Surrogate-model predictions

ML-predicted r2SCAN+rVV10 gives NbAs(001) deposited on K2MgH4(001) (remark: this method failed a lab check: work of separation) a work of separation of 0.5 J/m².

ML-predicted r2SCAN+rVV10 gives MgAl2Se4(0001) deposited on AlAs(111)A a work of separation of 0.4 J/m².

ML-predicted r2SCAN+rVV10 predicts that Mo5Ge3(110) deposited on Cr3Si(100) has a work of separation of 4 J/m².

ML-predicted r2SCAN+rVV10 gives P63/mmc Ti2InN(0001) on R-3m Ti8C5(01-15) a work of separation of 4 J/m².